Values estimated by a neural network for known or invented materials (not simulated directly).

ML-r2SCAN with HSE06's shift run on amorphous Ti63Bi37 oxide (remark: a learned potential made the glass; this method failed a lab check) finished: predicted Tauc gap = 3.66 eV
ML-r2SCAN with HSE06's shift run on amorphous Zr0.76Hf0.2Si0.04O2 (remark: a learned potential made the glass; this method failed a lab check) finished: predicted Tauc gap = 5.14 eV
ML-r2SCAN with HSE06's shift run on amorphous Se72Al16Zr8Zn4 oxide (remark: a learned potential made the glass; this method failed a lab check) finished: predicted Tauc gap = 4.61 eV
ML-r2SCAN with HSE06's shift run on amorphous Al0.4Ge0.32Ta0.28O1.94 (remark: a learned potential made the glass; this method failed a lab check) finished: predicted Tauc gap = 5.03 eV
ML-r2SCAN with HSE06's shift run on amorphous Zr0.89Si0.11O2 (remark: a learned potential made the glass; this method failed a lab check) finished: predicted Tauc gap = 5.15 eV
ML-r2SCAN with HSE06's shift run on amorphous Ca0.26Se0.62S0.12 (remark: a learned potential made the glass; this method failed a lab check) finished: predicted Tauc gap = 1.92 eV
ML-r2SCAN with HSE06's shift run on amorphous Si67Al28Sr5 oxynitride with 38% N (remark: a learned potential made the glass; this method failed a lab check) finished: predicted Tauc gap = 5.35 eV
ML-r2SCAN with HSE06's shift run on amorphous Zr0.81B0.11Ti0.08O1.94 (remark: a learned potential made the glass; this method failed a lab check) finished: predicted Tauc gap = 4.60 eV
ML-r2SCAN with HSE06's shift run on amorphous Hf0.51Mg0.49O1.51 (remark: a learned potential made the glass; this method failed a lab check) finished: predicted Tauc gap = 5.56 eV
ML-r2SCAN with HSE06's shift run on amorphous Ta0.58Al0.42O2.08 (remark: a learned potential made the glass; this method failed a lab check) finished: predicted Tauc gap = 4.86 eV
ML-r2SCAN with HSE06's shift run on amorphous Ta0.81Sn0.19O2.41 (remark: a learned potential made the glass; this method failed a lab check) finished: predicted Tauc gap = 4.52 eV
ML-r2SCAN with HSE06's shift run on amorphous Na0.42As0.24Se0.14S0.2 (remark: a learned potential made the glass; this method failed a lab check) finished: predicted Tauc gap = 2.06 eV
ML-r2SCAN with HSE06's shift run on amorphous Hf0.63Si0.26Li0.06La0.05O1.89 (remark: a learned potential made the glass; this method failed a lab check) finished: predicted Tauc gap = 5.78 eV
ML-r2SCAN with HSE06's shift run on amorphous Ta45Si23La21Sb11 oxide (remark: a learned potential made the glass; this method failed a lab check) finished: predicted Tauc gap = 4.93 eV
ML-r2SCAN with HSE06's shift run on amorphous In62Ni24Zn10Al4 oxide (remark: a learned potential made the glass; this method failed a lab check) finished: predicted Tauc gap = 2.19 eV
ML-r2SCAN with HSE06's shift run on amorphous Y0.87Al0.13O1.5 (remark: a learned potential made the glass; this method failed a lab check) finished: predicted Tauc gap = 5.31 eV
ML-r2SCAN with HSE06's shift run on amorphous Ti0.82Si0.09Ge0.09O2 (remark: a learned potential made the glass; this method failed a lab check) finished: predicted Tauc gap = 4.11 eV
ML-r2SCAN with HSE06's shift run on amorphous Fe58Lu28Si10La4 oxide (remark: a learned potential made the glass; this method failed a lab check) finished: predicted Tauc gap = 4.17 eV
ML-r2SCAN with HSE06's shift run on amorphous In0.17Sb0.13Te0.63S0.07 (remark: a learned potential made the glass; this method failed a lab check) finished: predicted Tauc gap = 0.75 eV
ML-r2SCAN with HSE06's shift run on amorphous Ge0.4Si0.07As0.06Se0.47 (remark: a learned potential made the glass; this method failed a lab check) finished: predicted Tauc gap = 0.94 eV
ML-r2SCAN with HSE06's shift run on amorphous Bi0.36Te0.24Se0.4 (remark: a learned potential made the glass; this method failed a lab check) finished: predicted Tauc gap = 1.13 eV
ML-r2SCAN with HSE06's shift run on amorphous Ge0.05Sb0.38Te0.14Se0.43 (remark: a learned potential made the glass; this method failed a lab check) finished: predicted Tauc gap = 1.08 eV
ML-r2SCAN with HSE06's shift run on amorphous S85Al15 oxynitride with 45% N (remark: a learned potential made the glass; this method failed a lab check) finished: predicted Tauc gap = 4.28 eV
ML-r2SCAN with HSE06's shift run on amorphous As0.21Se0.54S0.25 (remark: a learned potential made the glass; this method failed a lab check) finished: predicted Tauc gap = 1.67 eV
ML-r2SCAN with HSE06's shift run on amorphous Ni51Hf42Al7 oxide (remark: a learned potential made the glass; this method failed a lab check) finished: predicted Tauc gap = 4.64 eV
ML-r2SCAN with HSE06's shift run on amorphous Ge60Ga11Se29 (remark: a learned potential made the glass; this method failed a lab check) finished: predicted Tauc gap = 0.63 eV
ML-r2SCAN with HSE06's shift run on amorphous Na0.52In0.26Te0.22 (remark: a learned potential made the glass; this method failed a lab check) finished: predicted Tauc gap = 1.47 eV
ML-r2SCAN with HSE06's shift run on SnO2-CaO glass (molar ratio 92:8) (remark: a learned potential made the glass; this method failed a lab check) finished: predicted Tauc gap = 2.32 eV
ML-r2SCAN with HSE06's shift run on amorphous La56Si38Mg6 oxynitride with 22% N (remark: a learned potential made the glass; this method failed a lab check) finished: predicted Tauc gap = 4.19 eV
ML-r2SCAN with HSE06's shift run on amorphous silicon strontium oxynitride (Sr/(Si+Sr) = 0.31, N/(N+O) = 0.65) (remark: a learned potential made the glass; this method failed a lab check) finished: predicted Tauc gap = 4.42 eV
ML-r2SCAN with HSE06's shift run on amorphous Al0.49P0.47Si0.04O1.99 (remark: a learned potential made the glass; this method failed a lab check) finished: predicted Tauc gap = 7.06 eV
ML-r2SCAN with HSE06's shift run on amorphous Al45Zr41Ta14 oxide (remark: a learned potential made the glass; this method failed a lab check) finished: predicted Tauc gap = 5.10 eV